# Machine-learning estimates for real and hypothetical materials (not simulated directly)

[ML-DD-r2SCANH with spin-orbit coupling] monoclinic Sr7Bi4S (space group C2/m): estimated bandgap = 1.10 eV
[ML-r2SCAN with hybrid band edges] monolayer WS2–a-Ta2O5 interface (remark: a learned potential made the glass; this method failed a lab check): CBO (Ta2O5 minus WS2) = 0.65 eV
[ML-r2SCAN+rVV10 with HSE06 band edges] Sr2Mg5Cd5P8 (space group P-3m1), Mg vacancy, in the growth that favours it most (remark: further charges may be stable): formation energy with the Fermi level at midgap = 0.91 eV
[ML-GW (G0W0 from r2SCAN)] monoclinic ZnInGaAsPS (space group Cm): estimated bandgap = 1.73 eV